Estimates for ideal, clean interfaces

| Compound | Functional | Remark | Work per unit area to separate the interface into two free surfaces [J m-2] |
|---|---|---|---|
| cubic TiW (111) [bcc (111)] grown on monoclinic CaGa4O7 (20-1) | surrogate r2SCAN+rVV10 | this method failed a lab check: work of separation | 3.77 |
| C15 YRh2 (111) grown on cubic LiBr (100) | surrogate r2SCAN+rVV10 | this method failed a lab check: work of separation | 0.85 |
| hexagonal Co (10-10) grown on orthorhombic TiSi (210) | surrogate r2SCAN+rVV10 | - | 3.73 |
| Fm-3m Pt(111) on Pa-3 PdAs2(111) | surrogate r2SCAN+rVV10 | - | 3.34 |
| α-Pt2Si (112) grown on tetragonal TiSb2 (101) | surrogate r2SCAN+rVV10 | - | 2.07 |
| monoclinic CuAl (11-2) grown on rhombohedral MoS2 (0001) | surrogate r2SCAN+rVV10 | this method failed a lab check: work of separation | 0.64 |
| fcc Co (111) grown on hexagonal PdTe (0001) | surrogate r2SCAN+rVV10 | - | 2.41 |
| body-centered tetragonal In (110) grown on rhombohedral Ni3C (01-12) | surrogate r2SCAN+rVV10 | - | 3.07 |
| hexagonal NbN (10-10) grown on cubic BaMoO3 (100) | surrogate r2SCAN+rVV10 | - | 2.34 |
| orthorhombic TiSi (110) grown on cubic In2O3 (110) | surrogate r2SCAN+rVV10 | this method failed a lab check: work of separation | 2.25 |
| cubic HoTl (111) grown on orthorhombic CaAg (010) | surrogate r2SCAN+rVV10 | - | 1.51 |
| tetragonal W2B (101) grown on δ-ZnCl2 (010) | surrogate r2SCAN+rVV10 | this method failed a lab check: work of separation | 1.59 |
| orthorhombic ScSi (010) grown on hexagonal Ti5Si3 (0001) | surrogate r2SCAN+rVV10 | - | 2.54 |
| HfO2 (001) [Pbca] grown on chalcopyrite CuBS2 (101) | surrogate r2SCAN+rVV10 | - | 1.32 |
| perovskite Ti3AlC (111) grown on cubic YZn (100) | surrogate r2SCAN+rVV10 | - | 3.3 |
| fcc Pt (111) grown on cubic LaSb (100) | surrogate r2SCAN+rVV10 | - | 2.62 |
| cubic CoGa (111) grown on orthorhombic Nb2B3 (010) | surrogate r2SCAN+rVV10 | - | 5.13 |
| cubic TbHg (111) grown on rhombohedral KLaTe2 (0001) | surrogate r2SCAN+rVV10 | this method failed a lab check: work of separation | 0.73 |
| P63/mmc Pt2Si3(10-10) on Fm-3m PaAs(100) | surrogate r2SCAN+rVV10 | - | 1.9 |
| P63/mmc Lu(0001) on Pnma CoB(001) | surrogate r2SCAN+rVV10 | - | 4.45 |
| cubic YH2 (111) grown on orthorhombic Y4C5 (010) | surrogate r2SCAN+rVV10 | - | 2.52 |
| Im-3m Nb(110) on Fm-3m PtIn2(110) | surrogate r2SCAN+rVV10 | - | 3.4 |
| hexagonal LaGa2 (0001) grown on hexagonal Mg (0001) | surrogate r2SCAN+rVV10 | - | 1.77 |
| P63/mmc Mg(0001) on Fm-3m HfN(100) | surrogate r2SCAN+rVV10 | - | 1.34 |